Estimated by a model fitted to DFT

- h-BN [P63/mmc], F_N–F_i complex: surrogate hybrid DFT (HSE06) binding energy (positive if they attract) (F_N(0) + F_i(-1) → F_N–F_i(-1)) 1.72 eV
- zincblende GaP, C_Ga–H_i complex: estimated hybrid DFT (HSE06) binding energy (positive if they attract) (C_Ga(+1) + H_i(+1) → C_Ga–H_i(+2)) 0.86 eV
- 4H-SiC [P63mc], Ag on Si's site next to Sc on Si's site: ML-estimated hybrid DFT (HSE06) binding energy (positive if they attract) (Ag_Si(-2) + Sc_Si(-1) → Ag_Si–Sc_Si(-3)) -0.61 eV
- baddeleyite-type HfO2, Be_Hf–Sr_Hf complex: ML-predicted hybrid DFT (HSE06) (remark: shallow levels aren't counted) transition level above valence band (+1/0) 0.54 eV
- alpha-quartz GeO2 [P3121], Be on Ge's site next to interstitial Ni: ML-hybrid DFT (HSE06) (remark: shallow levels aren't counted) transition level above valence band (0/-1) 3.77 eV
- m-ZrO2, Ca_Zr–Mg_Zr complex: estimated hybrid DFT (HSE06) (remark: shallow levels aren't counted) transition level above valence band (-2/-4) 2.05 eV
- α-Al2O3, Cl_O–Ni_i complex: ML-estimated hybrid DFT (HSE06) binding energy (positive if they attract) (Cl_O(+1) + Ni_i(+1) → Cl_O–Ni_i(+2)) -0.22 eV
- w-AlN, Ga_N–Li_Al complex: surrogate hybrid DFT (HSE06) binding energy (positive if they attract) (between neutral defects) 4.84 eV
- zinc-blende SiGe [F-43m], S on Si's site next to interstitial F, an ordered alloy: ML-predicted hybrid DFT (HSE06) binding energy (positive if they attract) (Fermi level at mid-gap) 0.9 eV
- CuAu-I ordered In0.5Ga0.5As, B_In–S_As complex, an ordered alloy: surrogate hybrid DFT (HSE06) binding energy (positive if they attract) (Fermi level at the conduction band's bottom) -0.21 eV
- α-quartz SiO2, Sc_Si–Sr_Si complex: estimated hybrid DFT (HSE06) binding energy (positive if they attract) (Sc_Si(0) + Sr_Si(+1) → Sc_Si–Sr_Si(+1)) 1.99 eV
- β-Si3N4 [P63/m], C hopping between interstitial positions, charge state -2: ML-estimated hybrid DFT (HSE06) migration barrier 1.08 eV
- rhombohedral LaAlO3 [R-3c], vanadium hopping between interstitial positions, charge state +3: ML-predicted hybrid DFT (HSE06) migration barrier 1.72 eV
- 2H-WS2, S_W–Va_W complex: surrogate hybrid DFT (HSE06) (remark: shallow levels aren't counted) transition level above valence band (-2/-3) 1.43 eV
- hexagonal La2O3 [P-3m1], Ga on O's site next to Hf on La's site: ML-hybrid DFT (HSE06) binding energy (positive if they attract) (Ga_O(+3) + Hf_La(+1) → Ga_O–Hf_La(+4)) 0.6 eV
- zincblende CdTe [F-43m], migration of the Hf_Cd–Va_Cd pair, charge state 0: ML-estimated DFT (r2SCAN) migration barrier 1.6 eV
- ordered Hf0.5Zr0.5O2 [Pc], Ag_Hf–N_O complex, an ordered alloy: ML-hybrid DFT (HSE06) (remark: shallow levels aren't counted) transition level above valence band (0/-1) 2.48 eV
- tetragonal SnO, K_Sn–Si_O complex: ML-estimated hybrid DFT (HSE06) binding energy (positive if they attract) (Fermi level at mid-gap) 1.63 eV
- zincblende InP [F-43m], migration of the Te_P–Va_P pair, charge state -2: ML-DFT (r2SCAN) migration barrier 2.77 eV
- wurtzite GaN, Sb_Ga–Zr_Ga complex: surrogate hybrid DFT (HSE06) binding energy (positive if they attract) (Sb_Ga(+2) + Zr_Ga(+1) → Sb_Ga–Zr_Ga(+3)) -0.84 eV
- zincblende ZnSe, Mg_Zn–Va_Zn complex: estimated hybrid DFT (HSE06) binding energy (positive if they attract) (Mg_Zn(0) + v_Zn(-1) → Mg_Zn–v_Zn(-1)) 0.18 eV
- C [Fd-3m], P on C's site next to interstitial Ni: surrogate hybrid DFT (HSE06) binding energy (positive if they attract) (P_C(+1) + Ni_i(+1) → P_C–Ni_i(+2)) -1.39 eV
- diamond cubic Si, Ag_Si–As_Si complex: estimated hybrid DFT (HSE06) binding energy (positive if they attract) (Ag_Si(0) + As_Si(+1) → Ag_Si–As_Si(+1)) 0.59 eV
- zircon-type ZrSiO4, Ca_Si–La_Zr complex: surrogate hybrid DFT (HSE06) (remark: shallow levels aren't counted) transition level above valence band (-1/-2) 2.23 eV